cubic IrRhHfSc (F-43m, No. 216), neutral Va_{Ir} center, Ir-rich limit by ML-DFT-r2SCAN → formation energy 1.6 eV
rhombohedral TlAgK4Te (R3m, No. 160), neutral Va_{Ag} center, Ag-rich limit by ML-r2SCAN+rVV10 → formation energy 0.1 eV
Zr7ScMn8Pt16 (Fm-3m), neutral Pt vacancy, Pt-rich by ML-DFT-r2SCAN → formation energy 1.5 eV
orthorhombic ordered Ba0.5Ca0.5GeO3 (Cmcm, No. 63), neutral Va_{O} center, O-rich limit by ML-DFT-r2SCAN → formation energy 3.4 eV